Rough figures, taken from calculations and perturbed at random

approximate r2SCAN predicts that Cl interstitial carrying total charge +1 in cubic BN has a migration barrier (in all three dimensions) of 3.02 eV. approximate HSE06 predicts that the +3 state of Co on interstitial sites in SnO2 (rutile) (remark: At the highest saddle the closed shell isn't the lowest electronic state; If the spin changes on the way, to 2 unpaired electrons, the barrier in r2SCAN could be as low as 1.11 eV; If the spin changes on the way, to 2 unpaired electrons, the barrier in HSE06 could be as low as 0.92 eV; If the spin changes on the way, to 4 unpaired electrons, the barrier in r2SCAN in the smaller cell could be as low as 1.18 eV) has a long-range migration barrier (along [0 0 1]) of 1.98 eV. approximate HSE06 gives the O-on-C substitution adjacent to Al occupying one Si site in 4H-SiC a binding energy associated with Al_Si(-1) + O_C(0) → Al_Si–O_C(-1) of 0.79 eV. approximate HSE06 predicts that an O_i interstitial beside Zr on the In site in bixbyite In2O3 (Ia-3) has a ε(+2/+1) − E_V of -0.19 eV. approximate HSE06 predicts that a vacancy left by a missing O atom paired with F on the O sublattice at nearest-neighbour distance in ZrSiO4 (I41/amd) has an association energy for F_O(+1) + v_O(+2) → F_O–v_O(+3) of -0.14 eV. approximate HSE06 gives the interstitial Si atom carrying total charge +4 in Al2O3 (θ-phase) (remark: In r2SCAN a form with the displaced host atom further from the guest, or the host further rearranged, lies up to 0.2 eV below the lowest compact form) an energy barrier for diffusion (excluding formation) (along [0 1 0]) of 1.09 eV. approximate HSE06 gives a nearest-neighbor pair of a V_N vacancy and As on the N site in wurtzite GaN (P63mc) a binding energy (positive if they attract) (Fermi level at mid-gap) of 0.3 eV. approximate HSE06 gives the Be_Ga-Sn_Ga pair in zinc-blende GaAs a binding energy in the neutral charge state of 1.84 eV. approximate HSE06 predicts that a Se vacancy beside a Cl_Se substitution in zinc-blende ZnSe (remark: the host may rearrange around Cl_Se–v_Se(+1)) has a reaction energy gain for Cl_Se(+1) + v_Se(0) → Cl_Se–v_Se(+1) of -0.3 eV. approximate HSE06 predicts that substitutional N on the P sublattice beside Mg substituting for In in zinc-blende InP has a binding energy (positive if they attract) (Mg_In(-1) + N_P(0) → Mg_In–N_P(-1)) of 0.36 eV. approximate HSE06 gives Ti substituting for Hf and one O atom in an interstitial position side by side in monoclinic HfO2 (P21/c) a E_B (neutral) of -0.04 eV. approximate r2SCAN predicts that La_Ga–V_Ga pair, q = -3 in GaP (zinc-blende) (remark: The r2SCAN search in 216 sites also met a path whose top is at only about 2.2 eV) has a migration barrier (in all three dimensions) of 2.53 eV. approximate HSE06 gives Sn substituting for Ga beside Mg replacing a Zn atom in InGaZnO4 (P2/m) (an ordered alloy) a binding energy (Fermi level at the valence band's top) of 0.13 eV. approximate r2SCAN gives As interstitial in charge state +5 in TiO2 (I41/amd) (anatase) an energy barrier for diffusion (excluding formation) (in all three dimensions) of 1.71 eV. approximate HSE06 predicts that the H_i defect in the first coordination shell of Mg occupying one Si site in β-Si3N4 (P63/m) has a fixed-charge binding energy (q = -1) of 1.87 eV. approximate r2SCAN gives interstitial B, q = +3 in LaAlO3 (R-3c) (rhombohedral) a migration energy (within the (0 0 1) plane) of 1.13 eV. approximate HSE06 predicts that Zn-site Ca with an adjacent Zn vacancy in charge state -2 in ZnS (F-43m) (zinc-blende) (remark: The r2SCAN search in 216 sites also met a path whose top is at only about 1.3 eV) has a migration barrier (in all three dimensions) of 1.58 eV. approximate HSE06 gives Si on In's site next to Zn on Ga's site in CuAu-I ordered InGaAs2 (P-4m2) (an ordered alloy) a binding energy (positive if they attract) (Si_In(+1) + Zn_Ga(-1) → Si_In–Zn_Ga(0)) of 0.71 eV. approximate HSE06 gives a complex of a N atom occupying an O site and Si at a Ge site in rutile GeO2 an energy lowering upon pairing, N_O(0) + Si_Ge(0) → N_O–Si_Ge(0) of 0.32 eV. approximate HSE06 gives Hf in place of one Ga atom paired with Zn in place of one Ga atom in beta-Ga2O3 (C2/m) a ε(+1/0) above the valence band maximum of 0.58 eV. approximate HSE06 gives a single Cd vacancy directly beside an empty Cd lattice site in zinc-blende CdTe (F-43m) (remark: v_Cd–v_Cd can rearrange into a lower defect) a binding energy (positive if they attract) (v_Cd(-2) + v_Cd(-1) → v_Cd–v_Cd(-3)) of -0.02 eV. approximate r2SCAN predicts that Hf on interstitial sites in the +4 charge state in YOF (R-3m) (rhombohedral) (remark: r2SCAN's barrier changed by +0.34 eV from the smaller supercell to the larger, so it may not be converged in the cell's size; In r2SCAN the search met a form with two or more host atoms on other elements' sites, 3.1 eV under the path's top; The lowest form's or the saddle's largest moves, in the smaller cell and then in HSE06, add up to over 0.8 Å, so HSE06's value is less sure) has an energy barrier for diffusion (excluding formation) (within the (0 0 1) plane) of 3.76 eV. approximate HSE06 predicts that the Mg_Hf-Sc_Hf pair in Hf0.5Zr0.5O2 in hafnia's polar orthorhombic form, with Hf and Zr in alternate (001) planes (remark: the host may rearrange around Mg_Hf–Sc_Hf(0)) has a (0/-1) level measured from the valence band maximum of 0.95 eV. approximate HSE06 gives the Cl_O-Hf_Zr pair in monoclinic ZrO2 (remark: Cl_O–Hf_Zr(+3) has rearranged away from the named sites; the host may rearrange around Cl_O–Hf_Zr(+3)) a transition level above valence band (+3/+1) of 0.48 eV.